# Neural-network predictions for possibly hypothetical materials

TiSe<sub>2</sub>/ML WS<sub>2</sub> contact; ML-r2SCAN+rVV10 with HSE06 band edges (remark: this method failed a lab check); barrier height Φ<sub>Bn</sub>: 1.60 eV
monolayer HfS2 on Ir(110); ML-r2SCAN+rVV10 with HSE06 band edges (remark: this method failed a lab check); barrier height Φ<sub>Bn</sub>: 0.60 eV
ZrN(100)/ML WSi<sub>2</sub>N<sub>4</sub> contact; ML-r2SCAN+rVV10 with HSE06 band edges (remark: this method failed a lab check); barrier height Φ<sub>Bn</sub>: -0.05 eV
Ag(110)/ML Bi<sub>2</sub>Se<sub>3</sub> contact; ML-r2SCAN+rVV10 with HSE06 band edges (remark: this method failed a lab check); barrier height Φ<sub>Bn</sub>: -0.89 eV
monolayer WSi2N4 on TaN(100); ML-r2SCAN+rVV10 with HSE06 band edges (remark: this method failed a lab check); barrier height Φ<sub>Bn</sub>: 0.09 eV
Ta(111)/ML TiS<sub>3</sub> contact; ML-r2SCAN+rVV10 with HSE06 band edges (remark: this method failed a lab check); barrier height Φ<sub>Bn</sub>: 0.01 eV
Ag(111)/ML ZrS<sub>2</sub> contact; ML-r2SCAN+rVV10 with HSE06 band edges (remark: this method failed a lab check); barrier height Φ<sub>Bn</sub>: 0.29 eV
Ga(010)/ML arsenene contact; ML-r2SCAN+rVV10 with HSE06 band edges (remark: this method failed a lab check); barrier height Φ<sub>Bn</sub>: 0.72 eV
monolayer Bi2Te3 on Ta(111); ML-r2SCAN+rVV10 with HSE06 band edges (remark: this method failed a lab check); barrier height Φ<sub>Bn</sub>: -0.59 eV
monolayer antimonene on Au(100); ML-r2SCAN+rVV10 with HSE06 band edges (remark: this method failed a lab check); barrier height Φ<sub>Bn</sub>: 0.79 eV
Re(0001)/ML BiOI contact; ML-r2SCAN+rVV10 with HSE06 band edges (remark: this method failed a lab check); barrier height Φ<sub>Bn</sub>: -0.63 eV
In(001)/ML WS<sub>2</sub> contact; ML-r2SCAN+rVV10 with HSE06 band edges (remark: this method failed a lab check); barrier height Φ<sub>Bn</sub>: 0.48 eV
Nb(100)/ML ZrSe<sub>2</sub> contact; ML-r2SCAN+rVV10 with HSE06 band edges (remark: this method failed a lab check); barrier height Φ<sub>Bn</sub>: 0.43 eV
In(001)/ML ZrS<sub>2</sub> contact; ML-r2SCAN+rVV10 with HSE06 band edges (remark: this method failed a lab check); barrier height Φ<sub>Bn</sub>: 0.31 eV
NiSi<sub>2</sub>(110)/ML GaSe contact; ML-r2SCAN+rVV10 with HSE06 band edges (remark: this method failed a lab check); barrier height Φ<sub>Bn</sub>: 1.31 eV
monolayer GaTe on Pt3Sn(111); ML-r2SCAN+rVV10 with HSE06 band edges (remark: this method failed a lab check); barrier height Φ<sub>Bn</sub>: 0.75 eV